Approximate values from a learned model for materials that may not exist

With ML-r²SCAN+rVV10, we obtain for C6H6N2Se4 (No. 7) a C13 of 8 GPa.
Calculations on BaCaSnF6 (No. 143) with ML-r²SCAN+U and HSE06 yield a band strength A of the most intense IR absorption of 723 km/mol.
With ML-r2SCAN meta-GGA, we obtain for Sr2Ca2SiSn8 (Pmm2) a lightness (L*) of 80.
Calculations on AgInTeSe (No. 24) with ML-HSE06 hybrid DFT yield a predicted direct band gap with SOC of 0.8 eV.